However they are worded, all statements below give machine-learned estimates of the named method's results, not calculations or measurements. Some random noise has been added.

[ML-predicted hybrid DFT (HSE06)] The binding energy E$_{b}$ (neutral pair from neutral constituents, > 0 is attractive) for Bi incorporated on the Zn sublattice neighboring Si incorporated on the O sublattice (BiZn–SiO) in B4 ZnO is 2.45 eV.
With exchange and correlation described by ML-predicted hybrid DFT (HSE06), the Eb for neutral pair from neutral constituents (positive if bound) for interstitial Ru next to interstitial Ru in zinc-blende SiGe (F-43m, an ordered alloy) is 1.25 eV.
Applied to a S–Ag defect pair (S(N)–Ag(i)) in c-BN, ML-predicted hybrid DFT (HSE06) gives the Eb for neutral pair from neutral constituents (isolated defects minus complex) as 1.71 eV.
Applied to an Alᵢ-Hfᵢ pair in diamond cubic Si (Fd-3m), ML-predicted hybrid DFT (HSE06) gives the pair binding energy (energy cost of separating the pair) for neutral pair from neutral constituents as 0.9 eV.
In the ML-predicted hybrid DFT (HSE06) description of a vacant site bordered by one Te and two Be in substitutional positions in diamond-cubic Ge (Fd-3m), the total association energy (energy released when the vacancy and all dopants come together, all species neutral) is 4.1 eV.
ML-predicted hybrid DFT (HSE06) predicts the total binding energy (fully separated minus clustered, neutral charge states throughout) for a vacancy decorated with one Te and one Mg on adjacent substitutional sites in diamond-cubic Ge (Fd-3m) to be 4.44 eV.
For an Ag_Ti-F_i pair in rutile titanium dioxide (P42/mnm), the E_bind for neutral pair from neutral constituents (> 0 is attractive) at the ML-predicted hybrid DFT (HSE06) level of theory is 0.96 eV.
The short answer is that the ML-predicted r2SCAN+rVV10 relaxed separation energy per unit area for a film of Sc(0001) on TaN-terminated ε-Fe2N-type Ta2N(11-21) with H impurities at 1.1e15 cm⁻² at the interface (remark: this method has passed no lab check, and failed one on pairs that react) is 3.14 J/m2.
The ML-predicted r2SCAN+rVV10 data give the separation energy per unit area (after relaxation, impurity kept on the side that minimizes the energy) for a film of Ir(111) on A-type sesquioxide-type La2O3(0001) with Cl at a coverage of 1/3 ML at the interface (remark: this method failed a lab check: a work of adhesion's change between two substrates) as 1.2 J/m2.
Turning to Fe_i–W_Si in zinc-blende SiGe (atomically ordered alloy), the ML-predicted hybrid DFT (HSE06) binding energy (positive if they attract) (between neutral defects) amounts to about 2.33 eV.
If you need the relaxed separation work for a film of Cu3Au(111) on Co-terminated FeSi-type CoSi(111) with 7.0 atoms/nm² of H at the interface (remark: this method has passed no lab check, and failed one on pairs that react), ML-predicted r2SCAN+rVV10 gives 2.1 J/m2.
For reference, the ML-predicted DFT (r2SCAN) segregation energy for the Hf interstitial at the interface of SiGe3(001) with an overlayer of a-Tm0.7Al0.3O0.91N0.39 (remark: an idealized interface; a learned potential made the glass) is -7.7 eV.
For a system consisting of the Ca(111)/Al-terminated 211 MAX-type V2AlC(0001) boundary decorated with 8.6 atoms/nm² of Cl (remark: this method has passed no lab check, and failed one on pairs that react), the ML-predicted r2SCAN+rVV10 relaxed adhesion energy (work per area to split the interface, minimized over which surface keeps the impurity) is 0.92 J/m2.
According to ML-predicted hybrid DFT (HSE06), the interstitial trapping energy (energy before capture minus energy after, neutral charge states throughout) for the Fe interstitial added to the Zn3V complex in diamond cubic Si (Fd-3m) equals 2.3 eV.
If ML-predicted DFT (r2SCAN) is used for the Au(001)/rhombohedral trifluoride-type AlF3(01-12) boundary decorated with B at 1/2 monolayer coverage (remark: not checked against measurements), the resulting work of separation (relaxed separated slabs minus the joined interface, per unit area, with the impurity on its preferred side) is about 0.2 J/m2.
The ML-predicted DFT (r2SCAN) best-site segregation energy (interface minus semiconductor interior) for an extra F atom between lattice sites in the interfacial region of VIr3 (relaxed from COD 1538096)/Si(111) (remark: an idealized interface) is about -1.1 eV.
The segregation energy that ML-predicted DFT (r2SCAN) assigns to C on a host lattice site at the interface that Si(001) forms with Cu (remark: an idealized interface) is -0.30 eV.
In the case of one Li atom in an interstitial position added to a vacancy whose nearest neighbours include one In in silicon (Si), the trapping energy (energy released when the neutral cluster binds one more neutral interstitial) from ML-predicted hybrid DFT (HSE06) is about 1.3 eV.
